Learned estimates of DFT results for possibly hypothetical materials (not calculations)

a-Se₅₈Sb₂₉Ta₁₃
functional: ML-r²SCAN+rVV10
remark: a learned potential made the glass
Young's modulus: 24.1 GPa

Co₅₅Hf₂₀Si₁₆B₉ metallic glass
functional: ML-r2SCAN
remark: a learned potential made the glass; the modulus is about 15% above a fully relaxed glass's
Young's modulus: 166 GPa

amorphous Si48Al26B16Ta10 oxide
functional: ML-r²SCAN+rVV10
remark: a learned potential made the glass
Young's modulus: 65 GPa

a-SiO₂–Y₂O₃–Al₂O₃ (57.1 mol% SiO₂, 25 mol% Y₂O₃, 17.9 mol% Al₂O₃)
functional: ML-r²SCAN+rVV10
remark: a learned potential made the glass
Young's modulus: 98 GPa

amorphous Al62B33Na5 oxynitride with 43% N
functional: ML-r²SCAN+rVV10
remark: a learned potential made the glass
Young's modulus: 147 GPa

a-Ta₅₈P₃₅B₇
functional: ML-r2SCAN
remark: a learned potential made the glass; the modulus is about 15% above a fully relaxed glass's
Young's modulus: 198 GPa

amorphous Si79Ba21 oxynitride with 37% N
functional: ML-r²SCAN+rVV10
remark: a learned potential made the glass
Young's modulus: 89 GPa

a-B₆₁H₇N₄Si₂₈ (1.872 g/cm3)
functional: ML-r²SCAN+rVV10
remark: a learned potential made the glass
Young's modulus: 115 GPa

a-Te₇₉In₂₁
functional: ML-r²SCAN+rVV10
remark: a learned potential made the glass
Young's modulus: 22.0 GPa

Ni₄₁Co₃₄B₂₅ metallic glass
functional: ML-r2SCAN
remark: a learned potential made the glass; the modulus is about 15% above a fully relaxed glass's
Young's modulus: 160 GPa

a-Se₄₆Ge₂₇As₂₇
functional: ML-r²SCAN+rVV10
remark: a learned potential made the glass
Young's modulus: 22.3 GPa

a-MgO–TeO₂–ZnO (65 mol% MgO, 33 mol% TeO₂, 2 mol% ZnO)
functional: ML-r²SCAN+rVV10
remark: a learned potential made the glass
Young's modulus: 83 GPa

amorphous La56Ti24Y11Mg9 oxide
functional: ML-r²SCAN+rVV10
remark: a learned potential made the glass
Young's modulus: 92 GPa

a-Ti₄₈As₂₈Ge₂₄
functional: ML-r²SCAN+rVV10
remark: a learned potential made the glass
Young's modulus: 101 GPa

amorphous Zr54Fe43Ni3
functional: ML-r2SCAN
remark: a learned potential made the glass; the modulus is about 15% above a fully relaxed glass's
Young's modulus: 78 GPa

Zr₄₅Lu₃₃Ta₂₂ metallic glass
functional: ML-r2SCAN
remark: a learned potential made the glass; the modulus is about 15% above a fully relaxed glass's
Young's modulus: 66 GPa